ML estimates (not first-principles results):

ML-r2SCAN with HSE06 band edges run on BP (space group No. 216), interstitial H atom (Hᵢ) (remark: further charges may be stable) finished: (+1/0) donor level above the valence band = 1.1 eV